Properties predicted by machine learning for possibly hypothetical materials

When Sn(100) on YVO4(100) (zircon structure) is calculated with ML-r2SCAN+rVV10 (remark: this method failed a lab check), the work of separation W_sep is 0.45 J/m2.
We ran ML-r2SCAN+rVV10 on Bi (0001) in contact with Ca-terminated CaTiO3 (010) (remark: this method failed a lab check) and found that its work of separation W_sep is 0.37 J/m2.
When Mo (110) in contact with Ni2Si (210) is calculated with ML-r2SCAN+rVV10 (remark: this method failed a lab check), the work of separation W_sep is 4.59 J/m2.
We ran ML-r2SCAN+rVV10 on Al (001) in contact with Mo2C (101) (remark: this method failed a lab check) and found that its work of separation W_sep is 3.52 J/m2.
When Ce (111) in contact with Li2O (110) is calculated with ML-r2SCAN+rVV10 (remark: this method failed a lab check), the work of separation W_sep is 1.32 J/m2.
When Os (0001) in contact with α-cristobalite-structured SiO2 (001) is calculated with ML-r2SCAN+rVV10 (remark: this method failed a lab check), the work of separation W_sep is 2.26 J/m2.
When Rh (001) in contact with CaTiO3 (001) is calculated with ML-r2SCAN+rVV10 (remark: this method failed a lab check), the work of separation W_sep is 1.52 J/m2.
When Os (0001) in contact with TaB (111) is calculated with ML-r2SCAN+rVV10 (remark: this method failed a lab check), the work of separation W_sep is 5.47 J/m2.
We ran ML-r2SCAN+rVV10 on Tl (0001) in contact with BaO-terminated BaZrO3 (001) (remark: this method failed a lab check) and found that its work of separation W_sep is 0.51 J/m2.
When Cu (111) in contact with PbF2 (111) is calculated with ML-r2SCAN+rVV10 (remark: this method failed a lab check), the work of separation W_sep is 0.65 J/m2.
When La (001) in contact with MgF2 (100) is calculated with ML-r2SCAN+rVV10 (remark: this method failed a lab check), the work of separation W_sep is 0.64 J/m2.
When CuZn (110) in contact with Si-terminated V3Si (111) is calculated with ML-r2SCAN+rVV10 (remark: this method failed a lab check), the work of separation W_sep is 3.15 J/m2.
We ran ML-r2SCAN+rVV10 on Sc (0001) in contact with B-terminated MgB2 (0001) (remark: this method failed a lab check) and found that its work of separation W_sep is 5.95 J/m2.
When Cu(001) on Mo2N(001) (anti-anatase structure) is calculated with ML-r2SCAN+rVV10 (remark: this method failed a lab check), the work of separation W_sep is 3.02 J/m2.
When Ga(010) on SrMoO4(112) (scheelite structure) is calculated with ML-r2SCAN+rVV10 (remark: this method failed a lab check), the work of separation W_sep is 0.64 J/m2.
When Hf(0001) on CoSi2(110) (fluorite structure) is calculated with ML-r2SCAN+rVV10 (remark: this method failed a lab check), the work of separation W_sep is 4.46 J/m2.
We ran ML-r2SCAN+rVV10 on Mg (0001) in contact with VN (001) (remark: this method failed a lab check) and found that its work of separation W_sep is 1.27 J/m2.
When Bi (0001) in contact with LiTaO3 (10−10) is calculated with ML-r2SCAN+rVV10 (remark: this method failed a lab check), the work of separation W_sep is 0.30 J/m2.
When Pd(111) on Ta-ended TaN(10−12) (tungsten carbide structure) is calculated with ML-r2SCAN+rVV10 (remark: this method failed a lab check), the work of separation W_sep is 4.92 J/m2.
When TiN (001) in contact with B-terminated VB2 (0001) is calculated with ML-r2SCAN+rVV10 (remark: this method failed a lab check), the work of separation W_sep is 2.42 J/m2.
When Y (0001) in contact with WB (112) is calculated with ML-r2SCAN+rVV10 (remark: this method failed a lab check), the work of separation W_sep is 3.62 J/m2.
We ran ML-r2SCAN+rVV10 on Pt (111) in contact with rutile-structured TiO2 (101) (remark: this method failed a lab check) and found that its work of separation W_sep is 1.13 J/m2.
We ran ML-r2SCAN+rVV10 on Au(001) on WO2(111) (tugarinovite structure) (remark: this method failed a lab check) and found that its work of separation W_sep is 1.42 J/m2.
When Al (001) in contact with SrHfO3 (001) is calculated with ML-r2SCAN+rVV10 (remark: this method failed a lab check), the work of separation W_sep is 1.39 J/m2.